Ga2SiS5 (C2221, orthorhombic), at 300 kelvin by ML-r2SCAN+rVV10 -> κ_L (isotopically pure) 8 W m⁻¹ K⁻¹
LaZrGe6Au8 (R-3m, rhombohedral) by ML-r²SCAN -> formation energy per atom -0.2 eV atom⁻¹
yttrium iridium germanide Y2Ir2Ge (I-4m2, tetragonal) by ML-r²SCAN -> shear modulus G 32 GPa
Ir3GaAl2 intermetallic (P4/mmm, tetragonal), (001) surface by ML-r²SCAN -> work function Φ 4.3 eV
Ta4UZr2BrO16 (Pmm2, orthorhombic) by ML-HSE06 -> estimated band gap 2.3 eV
YCaBaCsTe4 (P2/m, monoclinic), Te vacancy (VTe) by an ML model of the study of a defect (r2SCAN+rVV10, against HSE06's band edges) (remark: further charges may be stable) -> defect formation energy at mid-gap under the most favorable growth conditions 0.1 eV
Re (P63/mmc, hexagonal), dilute Rh dopant by ML-r²SCAN -> solution energy referenced to the solute's elemental chemical potential -0.5 eV
ordered Zr0.75Ti0.25GeO3 (R-3, rhombohedral) by ML-HSE06 -> ion-clamped dielectric constant 4.4
C4H14Al2F2O10P2 (P21/c) by ML-r2SCAN+rVV10 -> average electron effective mass 0.7 m0
crystalline Ru3Nb/a-HfSiO4 gate stack by ML-r²SCAN (remark: a learned potential made the glass) -> unrelaxed W_ad 1.7 J/m²
Mn4AlAg2KO10F2(001) (C2, monoclinic) by ML-r2SCAN+rVV10 -> IP 4.0 eV
a-SiO2/a-HfO2 heterostructure with a ternary oxide interlayer of 75 cation% U and 25 cation% Tc by ML-r²SCAN (remark: a learned potential made the glass; this method failed a lab check; the HfO2 is largely crystalline) -> V_t shift -0.27 V
La5O10Te2F3 (P4/nmm, tetragonal) by ML-r²SCAN -> average electron effective mass 1.0 m0
Sr2Al5Zn4W2N14 (F-43m) by ML-r²SCAN -> estimated band gap 0.0 eV
strontium calcium aluminum phosphide Sr2CaAl2P4 (C2/m, monoclinic), Dy-on-Ca substitution (DyCa) by ML-HSE06 (remark: further charges may be stable; 4f levels left out) -> trap level E_t − E_v (+/0) 1.1 eV
GdCoAl2 (Cmcm) by ML-r2SCAN, quasi-harmonic to first order -> r²SCAN orientation-averaged coefficient of linear thermal expansion at 300 K 10 ×10⁻⁶ K⁻¹
NiSiAsS (R3m) by ML-r2SCANh -> static dielectric constant 11
hexagonal MoSe2(0001)/cubic CdS(110) heterointerface by ML-r2SCAN+rVV10 with HSE06 band edges -> hole barrier from MoSe2 into CdS 1.1 eV
Ba6NiPd intermetallic (P-31c, trigonal), (10-13) surface by ML-r²SCAN -> work function Φ 2.3 eV
BiAl0.5Sc0.5O3/PbHfO3 on Ba0.5Pb0.5Hf0.25Sn0.75O3(001) by an ML model of a dielectric-dependent hybrid+SOC (remark: this method failed a lab check) -> hole barrier from BiAl0.5Sc0.5O3 into PbHfO3 -0.2 eV
BiSrP2O6 (I4mm, tetragonal) by ML-r²SCAN -> estimated band gap 0.0 eV
cubic SrTiO3(100)/cubic BP(100) heterointerface by ML-r2SCAN+rVV10 with HSE06 band edges -> hole barrier from SrTiO3 into BP -2.5 eV
scandium silver telluride ScAgTe2 (P43212, tetragonal) by ML-r²SCAN -> hole effective mass m_p* 0.4 m0
Lu4Te2SeS4 (C2/m) by ML-r2SCAN+rVV10 (remark: without LO-TO splitting) -> maximum zone-center phonon frequency (no LO-TO splitting) 320 cm-1